Rough figures, taken from calculations and perturbed at random.

Within the approximate r²SCAN approximation, the pairing energy ((Mg_Hf–Sn_Hf)[4-] from Mg_Hf[2-] + Sn_Hf[2-], energy released on pairing) for the Mg–Sn complex (Mg_Hf–Sn_Hf) in monoclinic hafnium oxide (#14) takes the value about -0.41 eV.
For a system consisting of HfZn2 on 6H-SiC(0001) (remark: this method failed its lab check), the approximate r2SCAN with HSE06 band edges hole injection barrier is 1.4 eV.
The predicted metastable (1+/2+) charge transition level above the VBM for F on O's site next to interstitial H in HfO2 (Pca21), using approximate HSE, is 5.38 eV.
In approximate r2SCAN+rVV10 with HSE06 band edges, the CBO (As2Se3 − LaYO3) associated with As2Se3(010) on LaYO3(001) is about -3.4 eV.
The approximate HSE data give the pairing energy (neutral pair from neutral constituents, energy released on pairing) for the Hf–Mg complex (Hf_In–Mg_Zn) in InGaZnO4 (IGZO) (#10, modeled as an ordered alloy) as 0.44 eV.
With exchange and correlation described by approximate r2SCAN+rVV10 with HSE06 band edges, the VBO (GaS − GeI2) for 1L-GeI2/1L-GaS (remark: this method failed a lab check: barrier for holes) is about -1.14 eV.
Here the (0/1+) charge transition level above the VBM for Si on In's site next to interstitial F in bixbyite In2O3 (Ia-3) (remark: the host may rearrange around Si_In–F_i(+1); Si_In–F_i(0) is lower with its parts further apart; Si_In–F_i can rearrange into a lower defect) is given by approximate r²SCAN as about 1.08 eV.
In this work, the dopant segregation energy (interface minus Ge bulk) for Sn in place of Ge or Si at the interface of Ge on Si(111) (1.95×10¹⁴ per cm²) at the approximate HSE level is about -0.03 eV.
The vacancy formation energy E_f that approximate r²SCAN assigns to Al-vacancy-assisted migration of Al-site Mo in fcc aluminum (#225) is 0.48 eV.
